Machine-learning estimates, not calculations

estimated r2SCAN+rVV10 run on HfB2(10-11) with a TaAs(103) overlayer finished: work per unit area to separate the interface into two free surfaces = 2.5 J/m²
estimated r2SCAN+rVV10 run on ZrB12(110) with an YGa2(11-20) overlayer finished: work per unit area to separate the interface into two free surfaces = 2.92 J/m²
estimated r2SCAN+rVV10 run on Fm-3m NiSi2(110) on P63mc MoN(10-10) finished: work per unit area to separate the interface into two free surfaces = 3 J/m²
estimated r2SCAN+rVV10 run on Pt2Te3(0001) with a CuAl(001) overlayer finished: work per unit area to separate the interface into two free surfaces = 1.13 J/m²
estimated r2SCAN+rVV10 run on LaSn3(111) with a LaZn5(10-10) overlayer finished: work per unit area to separate the interface into two free surfaces = 1.76 J/m²
estimated r2SCAN+rVV10 run on Pm-3m ZrIr3(100) on Pm-3m ZrRh3(111) finished: work per unit area to separate the interface into two free surfaces = 4.93 J/m²
estimated r2SCAN+rVV10 run on Sr2Ge(010) with a CaCO3(10-14) overlayer finished: work per unit area to separate the interface into two free surfaces = 0.89 J/m²
estimated r2SCAN+rVV10 run on CoAl(110) with a LaMg(100) overlayer finished: work per unit area to separate the interface into two free surfaces = 2.93 J/m²
estimated r2SCAN+rVV10 run on Nb5Te4(100) with a Re(10-11) overlayer finished: work per unit area to separate the interface into two free surfaces = 1.8 J/m²
estimated r2SCAN+rVV10 run on R-3 ZnGeO3(0001) on C2/m In2Ge2O7(110) finished: work per unit area to separate the interface into two free surfaces = 0.73 J/m²
estimated r2SCAN+rVV10 run on Mo(110) on top of TiAl-terminated Ti3AlC(111) (antiperovskite type) (remark: this method has passed no lab check, and failed one on pairs that react) finished: reversible work per unit area to separate the interface into two free surfaces = 5.24 J/m²
estimated r2SCAN+rVV10 run on FeSn(0001) with a FePt(101) overlayer finished: work per unit area to separate the interface into two free surfaces = 4.39 J/m²
estimated r2SCAN+rVV10 run on Nb(110) with a BaAg5(10-10) overlayer finished: work per unit area to separate the interface into two free surfaces = 2.51 J/m²
estimated r2SCAN+rVV10 run on Nb3Au(100) with a HgIn(01-12) overlayer finished: work per unit area to separate the interface into two free surfaces = 2.53 J/m²
estimated r2SCAN+rVV10 run on ZnO(0001)A with a TiRu(110) overlayer (remark: this method failed a lab check: work of separation) finished: work per unit area to separate the interface into two free surfaces = 3.12 J/m²
estimated r2SCAN+rVV10 run on RbBr(100) with a TmAu(100) overlayer (remark: this method failed a lab check: work of separation) finished: work per unit area to separate the interface into two free surfaces = 0.54 J/m²
estimated r2SCAN+rVV10 run on Co2B(211) with an In(001) overlayer finished: work per unit area to separate the interface into two free surfaces = 2.38 J/m²
estimated r2SCAN+rVV10 run on Na(110) on top of BiOCl(001) (matlockite type) (remark: this method failed a lab check: a work of adhesion's change between two substrates) finished: reversible work per unit area to separate the interface into two free surfaces = 0.64 J/m²
estimated r2SCAN+rVV10 run on Co2MnSi(111) with a CrO2(110) overlayer finished: work per unit area to separate the interface into two free surfaces = 2.79 J/m²
estimated r2SCAN+rVV10 run on ScRh3(111) with a LaPb3(110) overlayer finished: work per unit area to separate the interface into two free surfaces = 2.63 J/m²
estimated r2SCAN+rVV10 run on P-3m1 Ag2F(10-10) on Fm-3m Ag(110) finished: work per unit area to separate the interface into two free surfaces = 1.66 J/m²
estimated r2SCAN+rVV10 run on HfRu(110) with a Ti3AlC2(0001) overlayer finished: work per unit area to separate the interface into two free surfaces = 4.28 J/m²
estimated r2SCAN+rVV10 run on Pt(001) on top of Ti-terminated Ti3SiC2(0001) (312 MAX type) (remark: this method has passed no lab check, and failed one on pairs that react) finished: reversible work per unit area to separate the interface into two free surfaces = 6.78 J/m²
estimated r2SCAN+rVV10 run on Al5C3N(0001) with an AuSn4(001) overlayer (remark: this method failed a lab check: work of separation) finished: work per unit area to separate the interface into two free surfaces = 0.71 J/m²